According to ML-DFT-r2SCAN, RbK2Ho(PO4)2(10-13) surface (space group No. 164) (from the bulk band edges) (remark: 4f levels left out) has a VBM depth below vacuum of 5.82 eV.
At the ML-DFT-PBEsol level, Mo2N (space group No. 164) shows a resistivity ρ at 300 K of 18.6 uOhm cm.